Surrogate-model predictions

Compound  Theory  Remark  Interfacial work of separation [J/m²]
P63/mmc Mo2GaC(0001) on I-43m Pd16S7(110)  surrogate r2SCAN+rVV10  -  3.93
film of CrB-type TaB (111) on monoclinic TaAs<sub>2</sub> (20-1)  surrogate r2SCAN+rVV10  -  2.89
film of tetragonal Zr<sub>3</sub>Te (110) on rhombohedral BaTiO<sub>3</sub> (11-20)  surrogate r2SCAN+rVV10  this method failed a lab check: work of separation  2.53
film of orthorhombic FeAl<sub>6</sub> (001) on tetragonal MgF<sub>2</sub> (110)  surrogate r2SCAN+rVV10  this method failed a lab check: work of separation  0.76
film of cubic CoAl<sub>2</sub>O<sub>4</sub> (100) on cotunnite-type BaH<sub>2</sub> (100)  surrogate r2SCAN+rVV10  -  2.11
film of cubic NiAl (110) on cubic KMgF<sub>3</sub> (100)  surrogate r2SCAN+rVV10  this method failed a lab check: work of separation  0.56
P-62m Pd2Si(0001) on I41md NbP(001)  surrogate r2SCAN+rVV10  -  3.91
Fm-3m Pd(110) on Fddd Ag2SO4(111)  surrogate r2SCAN+rVV10  this method failed a lab check: work of separation  1.62
Fm-3m YSb(100) on Pa-3 MgSe2(100)  surrogate r2SCAN+rVV10  this method failed a lab check: work of separation  1.03
Pnnm PtO2(100) on I4/mmm Rb2CaH4(001)  surrogate r2SCAN+rVV10  -  0.52
film of cubic TaIr<sub>3</sub> (110) on cubic KBr (110)  surrogate r2SCAN+rVV10  this method failed a lab check: work of separation  0.8
film of face-centered cubic Al (111) on cubic Pd<sub>16</sub>S<sub>7</sub> (110)  surrogate r2SCAN+rVV10  -  3.31
Mg(0001) on PdCoO2(01−11) (delafossite structure)  surrogate r2SCAN+rVV10  this method has passed no lab check, and failed one on pairs that react  3.2
P-3m1 Ni2In3(10-10) on P63/mmc Co(10-10)  surrogate r2SCAN+rVV10  -  2.86
film of orthorhombic V<sub>3</sub>B<sub>4</sub> (001) on cubic Y<sub>2</sub>O<sub>3</sub> (110)  surrogate r2SCAN+rVV10  this method failed a lab check: work of separation  1.84
film of face-centered cubic Al (100) on cubic GaP (100)  surrogate r2SCAN+rVV10  this method failed a lab check: work of separation  1.54
film of antifluorite Rh<sub>2</sub>P (111) on cubic LaSb (100)  surrogate r2SCAN+rVV10  -  1.87
film of rhombohedral PdCoO<sub>2</sub> (01-12) on rhombohedral NaNO<sub>3</sub> (11-20)  surrogate r2SCAN+rVV10  this method failed a lab check: work of separation  0.78
film of cubic ZrIr<sub>3</sub> (111) on orthorhombic PtF<sub>4</sub> (100)  surrogate r2SCAN+rVV10  this method failed a lab check: work of separation  2.52
I4/mcm CuAl2(101) on P-62m Pd2Ge(10-10)  surrogate r2SCAN+rVV10  -  3.01
film of orthorhombic CoB (110) on tetragonal AgGaS<sub>2</sub> (101)  surrogate r2SCAN+rVV10  this method failed a lab check: work of separation  2.13
Pm-3m PrB6(111) on Pm-3m SrTl(111)  surrogate r2SCAN+rVV10  -  1.5
film of cubic ZnSe (110) on orthorhombic P<sub>2</sub>O<sub>5</sub> (100)  surrogate r2SCAN+rVV10  -  0.2
CuPd(110) on SrMoO3(110) (cubic perovskite structure)  surrogate r2SCAN+rVV10  this method has passed no lab check, and failed one on pairs that react  1.67
film of orthorhombic Pd<sub>3</sub>Te<sub>2</sub> (021) on body-centered cubic Ta (110)  surrogate r2SCAN+rVV10  -  3.75
I4/mcm KN3(112) on Pnma Cs2S(001)  surrogate r2SCAN+rVV10  -  0.38
Fm-3m DyH2(110) on Pm-3m Cu3Au(100)  surrogate r2SCAN+rVV10  -  2.07
Ta (110) bonded to MoC (10−10) (tungsten carbide structure)  surrogate r2SCAN+rVV10  this method has passed no lab check, and failed one on pairs that react  6.34
Pm-3m LaPd3(100) on I-4 Cu2ZnGeTe4(001)  surrogate r2SCAN+rVV10  this method failed a lab check: work of separation  2.4
film of tetragonal MnIr (101) on ζ-Fe2N-type W<sub>2</sub>C (010)  surrogate r2SCAN+rVV10  -  4.51
film of tetragonal CuBSe<sub>2</sub> (110) on orthorhombic Sr<sub>3</sub>Sn<sub>2</sub>O<sub>7</sub> (100)  surrogate r2SCAN+rVV10  -  0.37
film of hexagonal NbSi<sub>2</sub> (0001) on body-centered cubic Li (111)  surrogate r2SCAN+rVV10  -  2.17